compound; space group; theory; estimated band-gap energy [eV]
rhombohedral barium nickel germanide (BaNi2Ge2); R-3; ML-PBEsol; 0.0